Estimated by a model fitted to DFT

diamond-cubic Ge (Fd-3m), Cu interstitial beside interstitial Co | ML-estimated HSE06 | binding energy, neutral complex from neutral partners 0.07 eV